Estimated by a model fitted to DFT

| crystal | symmetry | system | theory | remark | result |
|---|---|---|---|---|---|
| sapphire (Al$_{2}$O$_{3}$) | - | Sn$_\text{Al}$–Sn$_\text{Al}$ pair | ML-predicted HSE06 | shallow levels aren't counted | transition level above valence band (+2/0) 5.11 eV |
| GaN | - | In$_\text{Ga}$–Na$_\text{Ga}$ pair | ML-estimated HSE06 | shallow levels aren't counted | transition level above valence band (0/-1) 0.62 eV |
| polar orthorhombic HfO$_{2}$ | Pca2$_{1}$ | F$_\text{O}$–Lu$_\text{Hf}$ pair | surrogate HSE06 | shallow levels aren't counted | transition level above valence band (0/-2) 5.62 eV |